* Pb2O(CO4) (space group C2/m): ML-r²SCAN shifted to the HSE06 gap n(589 nm) 2.11
* B10H8O2S (space group P-1): ML-r²SCAN+rVV10 shifted to the HSE06 gap n(589 nm) 1.90
* ZnIn2O4 (space group I-4): ML-r²SCAN+rVV10 shifted to the HSE06 gap n(589 nm) 2.09
* CsScMo2Se8 (space group P-3m1): ML-r²SCAN shifted to the HSE06 gap n(589 nm) 3.50
* RhCdTlH6 (space group P312): ML-r²SCAN shifted to the HSE06 gap n(589 nm) 2.50
* Sr4Bi2O (space group I4mm): ML-r²SCAN shifted to the HSE06 gap+SOC n(589 nm) 3.43
* ordered K0.75Na0.25Hf0.75Zr0.25AgTe3 (space group P2_1/m): ML-r²SCAN+rVV10 shifted to the HSE06 gap n(589 nm) 3.71
* BeAl6Zn2S12 (space group R32): ML-r²SCAN shifted to the HSE06 gap n(589 nm) 2.33
* KSnI3 (space group Pnma): ML-r²SCAN+rVV10 shifted to the HSE06 gap n(589 nm) 2.57
* Sr7HfN6 (space group Ibam): ML-r²SCAN shifted to the HSE06 gap n(589 nm) 2.62
* scheelite-type NaYMo2O8 (space group I-4): ML-r²SCAN+rVV10 shifted to the HSE06 gap n(589 nm) 2.16
* Tl2Ce2O7 (space group Ima2): ML-r²SCAN shifted to the HSE06 gap n(589 nm) 2.56
* Au6MoO12 (space group R-3): ML-r²SCAN shifted to the HSE06 gap n(589 nm) 3.07
* AgLa2PaS6 (space group R3): ML-r²SCAN+rVV10 shifted to the HSE06 gap n(589 nm) 2.74
* Ge5H3NaBrNO3Se (space group C2/c): ML-r²SCAN+rVV10 shifted to the HSE06 gap n(589 nm) 2.29
* C4H6AgN3 (space group I-42d): ML-r²SCAN+rVV10 shifted to the HSE06 gap n(589 nm) 1.81